Approximate values: calculated results with some random noise added.

With approximate HSE06, the E(impurity at interface) − E(impurity in bulk Ge) for substitutional Te on the Ge site at the GaAs/Ge(001) interface (1.55 x 10^14 cm^-2) is about -0.30 eV.
Question: For S_Ge or S_Si at the Ge/Si(001) interface (1.69 x 10^14 cm^-2), what is the E(impurity at interface) − E(impurity in bulk Si) in approximate HSE06? Answer: about 0.00 eV.
The approximate r2SCAN prediction for the dopant energy at the interface relative to that in bulk Si$_{0.5}$Ge$_{0.5}$ of Sb in place of Ge or Si at the interface of Si0.5Ge0.5 on Si(110) (1.19×10¹⁴ per cm²) (remark: the alloy is an ordered stand-in) is about 0.00 eV.
The dopant energy at the interface relative to that in bulk Si$_{0.5}$Ge$_{0.5}$ obtained with approximate r2SCAN for an interstitial Br atom at the Si$_{0.5}$Ge$_{0.5}$-on-Si(111) interface (0.65 x 10^14 cm^-2) (remark: another sort of site lies lower; the alloy is an ordered stand-in) is 0.05 eV.
With approximate r2SCAN, the dopant energy at the interface relative to that in bulk Si$_{0.75}$Ge$_{0.25}$ for interstitial oxygen at the interface of silicon grown on (001)-oriented Si$_{0.75}$Ge$_{0.25}$ (0.83 x 10^14 cm^-2) (remark: the alloy is an ordered stand-in; a nearly equal site gives another shift) is about 0.05 eV.
The approximate HSE06 dopant energy at the interface relative to that in bulk Si$_{0.75}$Ge$_{0.25}$ for Li as an interstitial at the interface of Si0.75Ge0.25 on Si(001) (1.69×10¹⁴ per cm²) (remark: the alloy is an ordered stand-in) is about 0.0 eV.
The dopant energy at the interface relative to that in bulk InP that approximate r2SCAN assigns to Si_Al or Si_In at the In$_{0.5}$Al$_{0.5}$As/InP(001) interface (1.43 x 10^14 cm^-2) is about -0.1 eV.
